Approximate values: calculated results with some random noise added.

Entry for substitutional S on the N site at the In0.25Ga0.75N/GaN(0001) interface (sheet concentration of 2.85×10¹⁴ atoms/cm²): approximate r²SCAN ΔE_seg (In0.25Ga0.75N bulk → interface) = about -0.2 eV.
The approximate HSE06 result for the ΔE_seg (Si0.5Ge0.5 bulk → interface) of Sn in place of Ge or Si at the interface of Si0.5Ge0.5 on Si(001) (1.69×10¹⁴ per cm²) (remark: the alloy is an ordered stand-in) is about -0.1 eV.
Approximate r²SCAN puts the E_seg (from bulk Ge) for interstitial lithium at the interface of germanium grown on (110)-oriented silicon (sheet concentration of 0.8×10¹⁴ atoms/cm²) at about 0.00 eV.
The approximate HSE06 prediction for the E_seg (from bulk Ge) of Mg in place of Ge at the interface of GaAs on Ge(110) (1.46×10¹⁴ per cm²) is -0.48 eV.
With the approximate HSE06 functional, the E_seg (from bulk Si) for Mg_Ge or Mg_Si at the Ge/Si(110) interface (sheet concentration of 1.59×10¹⁴ atoms/cm²) works out to about -1.03 eV.
Result for interstitial bromine at the interface of germanium grown on (111)-oriented silicon (sheet concentration of 1.95×10¹⁴ atoms/cm²) (remark: another sort of site lies lower), approximate r²SCAN level, E_seg (from bulk Ge): about -0.02 eV.
The entry for Cd_Ga or Cd_In at the In0.25Ga0.75As/GaAs(001) interface (sheet concentration of 1.56×10¹⁴ atoms/cm²) records the approximate HSE06 ΔE_seg (In0.25Ga0.75As bulk → interface) as about 0.05 eV.
The ΔE_seg (GaP bulk → interface) obtained with approximate r²SCAN for Br_i at the GaP/Si(001) heterointerface (sheet concentration of 1.69×10¹⁴ atoms/cm²) is -0.36 eV.
Next is interstitial O at the Si/Si0.75Ge0.25(001) interface (sheet concentration of 1.66×10¹⁴ atoms/cm²) (remark: the alloy is an ordered stand-in; a nearly equal site gives another shift), where approximate r²SCAN puts the E_seg (from bulk Si) at about -0.06 eV.
Method: approximate r²SCAN; property: ΔE_seg (Si0.5Ge0.5 bulk → interface); structure: Zn in place of Ge or Si at the interface of Si0.5Ge0.5 on Ge(001) (1.55×10¹⁴ per cm²) (remark: the alloy is an ordered stand-in); value: -0.42 eV.
Based on approximate r²SCAN, the E_seg (from bulk Si) for Ga_Ge or Ga_Si at the Ge/Si(110) interface (sheet concentration of 1.59×10¹⁴ atoms/cm²) is estimated at -0.5 eV.
